# A fitted model's guesses for materials that may not exist (not calculations)

YP2C (space group Pbam), neutral P vacancy, P-rich by ML-r2SCAN -> E_form 1.38 eV
MgGa4O7 (space group C2/c), neutral O vacancy, O-rich by ML-r2SCAN -> E_form 4.04 eV